Estimates from a network trained on simulations for materials that may not exist.

With ML-r2SCAN on a learned potential's paths, we obtain for interstitial Al ($\mathrm{Al_{i}}$) diffusion in Al$_{2}$MoO$_{6}$ in P2$_{1}$2$_{1}$2$_{1}$ (ion charge: 3, path: the easiest) a migration barrier of 1.13 eV. Calculations on Re$_{2}$Te$_{6}$IrS$_{3}$Cl$_{6}$ in R$\bar{3}$c with ML-r2SCAN+rVV10 yield a hole mass of 3.9 m_e. Calculations on ThSe$_{2}$ (2L) with ML-r2SCAN+rVV10 (remark: this method failed a lab check) yield a work of separation of 0.309 J/m². Calculations on amorphous Se55Cr42Sr3 oxynitride with 23% N with ML-r2SCAN meta-GGA (remark: a learned potential made the glass) yield an estimated gap with tail states of 2.19 eV. With an ML model of a dielectric-dependent hybrid with spin–orbit coupling, we obtain for SrZrO3/NaSbO3 on SrTiO3(001) (remark: this method failed a lab check) a hole barrier from the first layer into the second of 0.41 eV. Calculations on a (001)-oriented K$_{2}$Zn$_{2}$Cd$_{2}$Ag$_{2}$B$_{2}$S$_{11}$ surface in P2$_{1}$2$_{1}$2$_{1}$ with ML-r2SCAN+rVV10 yield a surface energy of 0.37 J/m2. Calculations on a (11$\bar{2}$0)-oriented BeAlAsSe surface in R3m with ML-r2SCAN+rVV10 yield an ionization energy of 5.74 eV. With ML-r2SCAN meta-GGA, we obtain for Gd$_{6}$NpO$_{12}$ in R$\bar{3}$ (remark: without LO-TO splitting) a top optical phonon of 682 cm-1. With ML-r2SCAN with HSE06 band edges, we obtain for the interface between Nb$_{3}$Te and ZnO(10$\bar{1}$0) (remark: this method failed a lab check) an electron barrier of -0.11 eV. With ML-r2SCAN+U, we obtain for paired Nd-on-V and V-on-Nd antisites in perovskite NdVO$_{3}$ (charge: 0) an energy to exchange two nearby atoms of 3.73 eV. Calculations on a (11$\bar{1}$)-oriented Hf$_{2}$Pt$_{11}$WAu$_{7}$ surface in C2/m with ML-r2SCAN meta-GGA yield a work function of 5.09 eV. With ML-r2SCAN+rVV10, we obtain for amorphous Zn69Mg12Sn11Ga8 oxide (remark: a learned potential made the glass) a Young's modulus of 103 GPa. With ML-r2SCAN meta-GGA, we obtain for a-Si$_{0.6}$Al$_{0.4}$O$_{0.919}$N$_{0.587}$ (remark: a learned potential made the glass) a formation energy of -2.18 eV/atom. With an ML model of a learned potential, we obtain for a-Ge$_{18}$Ga$_{8}$Si$_{9}$Se$_{65}$ a density of 3.91 g/cm³. Calculations on the Tl vacancy in TlPbZrTaO$_{6}$ in R3m with ML-HSE06 hybrid DFT (remark: further charges may be stable) yield a transition level above valence band (0/-1) of 0.31 eV. Calculations on a Na(110) coating on LiNbO$_{3}$(11$\bar{2}$0) with ML-r2SCAN+rVV10 (remark: this method failed a lab check) yield a work of separation of 0.82 J/m². With ML-r2SCAN+rVV10, we obtain for a-Sn$_{22}$Se$_{78}$ (remark: a learned potential made the glass) a density of 4.69 g/cm³. Calculations on amorphous As37Ge19Sb31S13 with ML-r2SCAN+D3 (remark: a learned potential made the glass) yield a formation energy of 0.03 eV/atom. Calculations on CeZn2 in I41/amd with ML-r2SCAN meta-GGA yield an energy of formation of -0.31 eV/atom. Calculations on MnCrWO$_{6}$ in P4$_{2}$nm with ML-r2SCAN+U (remark: without LO-TO splitting) yield a top optical phonon of 835 cm-1. With ML-r2SCAN and r2SCAN+rVV10, we obtain for KScSe$_{2}$ in P6$_{3}$/mmc a static permittivity of 12.6. With ML-r2SCAN and r2SCAN+rVV10, we obtain for C$_{32}$H$_{32}$Br$_{2}$N$_{4}$Pd in P$\bar{1}$ a static permittivity of 3.95. Calculations on the interface between WIr$_{3}$ and β-Ga$_{2}$O$_{3}$(100) with ML-r2SCAN meta-GGA yield an interface energy of 2.84 J/m². With ML-r2SCAN meta-GGA, we obtain for Ba4LaNb3O12 in Im-3m an estimated band gap of 0.00 eV.